Values estimated by a neural network for known or invented materials (not first-principles results)

crystal	space group	theory	effective mass of holes [m_0]
C8HN4O2Rb	#14	ML-r²SCAN+rVV10	5
HgMg5S6	#12	ML-r2SCAN	0.9
Tl2HfW3O12	C2	ML-r2SCAN	4
Si6H18Y4O4	P21/c	ML-r²SCAN+rVV10	2.5
SnSrMg2S4	#74	ML-r²SCAN+rVV10	0.6
Sr2CaAg3Br9	P-1	ML-r²SCAN+rVV10	2.5
CeSr2Te4	#55	ML-r²SCAN+rVV10	1.4
GaOF	P21/c	ML-r²SCAN+U	4
(C4H10O2N)Cl·H2O	P1	ML-r²SCAN+rVV10	10
C7H5BrCl2O2	P-1	ML-r²SCAN+rVV10	6
MgLiCsH4	#4	ML-r2SCAN	1.9
Ba2Te2Cl9F3	#4	ML-r²SCAN+rVV10	4
C6H14ClEuN10O7	#2	ML-r²SCAN+rVV10	14
Au2MgF8	#12	ML-r²SCAN+rVV10	4
SnHgLi2Se3S	#8	ML-HSE06+SOC	0.8
C12H10Cl2N6O8	P-1	ML-r²SCAN+rVV10	8